- junction between AgTa$_{x}$Nb$_{1-x}$O$_{3}$ (x = 0.5) and Y$_{x}$Bi$_{1-x}$ScO$_{3}$ (x = 0.5) on a (001) Ba$_{0.5}$Sr$_{0.5}$Sn$_{0.25}$Ge$_{0.75}$O$_{3}$ substrate: an ML model of a dielectric-dependent hybrid + spin-orbit coupling (remark: this method failed a lab check) ΔE$_{v}$ (first layer relative to the second layer) -0.3 eV
- MnLi$_{6}$O$_{4}$ (Pnma): ML-r2SCAN+U shear modulus of elasticity 56 GPa